Surrogate-model predictions

| Compound | Symmetry | System | Method | Remark | Result |
|---|---|---|---|---|---|
| wurtzite AlN | - | Ca on Al's site next to interstitial Fe | ML-HSE06 | shallow levels aren't counted | +1/0 thermodynamic level (from VBM) 1.88 eV |
| monoclinic HfO2 | - | La at a Hf site paired with a Hf interstitial | ML-estimated HSE06 | shallow levels aren't counted | thermodynamic 0/-1 level above the valence band 5.03 eV |
| alpha-Al2O3 | R-3c | Al monovacancy with one C atom in place of a host O atom as its nearest neighbour | ML-predicted HSE06 | shallow levels aren't counted | ε(-4/-5) above the valence band maximum 5.64 eV |
| 4H-SiC | - | Sc_Si-Mn_i pair | ML-HSE06 | shallow levels aren't counted | ε(0/-1) − E_V 2.57 eV |
| InGaZnO4 | P2/m | single B atom replacing In and B at a site normally held by In on neighbouring sites, an ordered alloy | ML-estimated HSE06 | shallow levels aren't counted | +2/+1 ionization level above the VBM 0.49 eV |
| monoclinic ZrO2 | - | nearest-neighbour pair of Be at a site normally held by Zr and C occupying one O site | estimated HSE06 | shallow levels aren't counted | +2/0 thermodynamic level (from VBM) 3.57 eV |
| bulk 2H-WSe2 | - | first-neighbour pair formed by P at a site normally held by Se and In substituting for W | surrogate HSE06 | shallow levels aren't counted | transition level above valence band (0/-1) 0.36 eV |
| α-quartz SiO2 | - | F in place of one O atom paired with an O atom occupying a Si site | ML-estimated HSE06 | shallow levels aren't counted | -1/-3 thermodynamic level (from VBM) 7.31 eV |
| sphalerite ZnTe | - | first-neighbour pair formed by Cl occupying one Te site and Hf at a site normally held by Zn | surrogate HSE06 | shallow levels aren't counted | ε(+3/+1) above the valence band maximum 0.84 eV |
| zinc-blende GaP | - | gallium at a phosphorus site next to an extra, interstitial fluorine atom | estimated HSE06 | shallow levels aren't counted | -1/-2 level, VBM-referenced 1.57 eV |
| β-Si3N4 | P63/m | Ga_Si-S_N pair | ML-estimated HSE06 | shallow levels aren't counted | (+1/0) level measured from the valence band maximum 0.12 eV |